# Properties predicted by machine learning for materials that may not exist (not first-principles results)

BaLuGe4N7 (space group P63mc), (11-20) surface by ML-r2SCAN => valence band maximum below the vacuum level 5.5 eV